Machine-learning estimates, not calculations

| crystal | space group | system | theory | binding energy (positive if they attract) (Fermi level at mid-gap) [eV] |
|---|---|---|---|---|
| polar orthorhombic HfO$_2$ | Pca2$_1$, #29 | Li$_\text{i}$-O$_\text{i}$ associate | ML-predicted HSE06 | 0.77 |